# Predictions of a model fitted to DFT for real and hypothetical materials

## Mg$_{5}$TlSb$_{3}$TeS$_{4}$ (space group P$\bar{1}$)
ML-r2SCAN+rVV10 results
bulk modulus B$_{0}$: 37.2 GPa